Estimated by a model fitted to DFT

We ran estimated r2SCAN+rVV10 on Ba(110) on W2C(111) (ζ-Fe2N structure) (remark: this method has passed no lab check, and failed one on pairs that react) and found that its interface separation energy is 2.01 J m⁻².